Properties predicted by machine learning for real and hypothetical materials (not simulated directly).

| Crystal | Theory | Remark | Electron injection barrier [eV] |
|---|---|---|---|
| Na–GaN(0001̄) interface | ML-r2SCAN with HSE06 band edges | this method failed a lab check | 2.33 |
| MgLa–ZnTe(110) interface | ML-r2SCAN with HSE06 band edges | this method failed a lab check | 0.67 |
| LaGa₂–diamond(001) interface | ML-r2SCAN with HSE06 band edges | this method failed a lab check | 4.24 |
| OsO₂–GaN(0001̄) interface | ML-r2SCAN with HSE06 band edges | this method failed a lab check | 1.49 |
| Ni₃Ge–InGaAs₂(001) interface | ML-r2SCAN with HSE06 band edges | this method failed a lab check | 0.02 |
| Zr₂Rh–AlGaAs₂(110) interface | ML-r2SCAN with HSE06 band edges | this method failed a lab check | 0.70 |
| TiNi₃–AlSb(001) interface | ML-r2SCAN with HSE06 band edges | this method failed a lab check | 1.03 |
| ScSe–GaN(0001) interface | ML-r2SCAN with HSE06 band edges | this method failed a lab check | 0.80 |
| TaB2 on 6H-SiC(0001) | ML-r2SCAN with HSE06 band edges | this method failed a lab check | 0.07 |
| CrB on c-BN(001) | ML-r2SCAN with HSE06 band edges | this method failed a lab check | 3.08 |
| HfNi2Ga on SiGe(110) | ML-r2SCAN with HSE06 band edges | this method failed a lab check | 0.60 |
| Ti₂AlC–diamond(001) interface | ML-r2SCAN with HSE06 band edges | this method failed a lab check | 3.91 |
| Gd₃Si₅–H-terminated diamond(110) interface | ML-r2SCAN with HSE06 band edges | this method failed a lab check; 4f levels left out | 4.30 |
| AuCu₃–BAs(001) interface | ML-r2SCAN with HSE06 band edges | this method failed a lab check | 1.33 |
| NiAs on ZnSe(001) | ML-r2SCAN with HSE06 band edges | this method failed a lab check | 1.31 |
| CaBi₂–Si(001) interface | ML-r2SCAN with HSE06 band edges | this method failed a lab check | 0.33 |